Learned estimates of DFT results for possibly hypothetical materials (not simulated directly).

When Fe8RhS8 (Fmmm) is calculated with ML-r2SCAN meta-GGA, the vibrational free energy F_vib at T = 298 K is 2 meV atom⁻¹. We ran ML-r²SCAN+rVV10 on Ti2IBrN2 (Pmmn) and found that its vibrational free energy F_vib at T = 298 K is 14 meV atom⁻¹.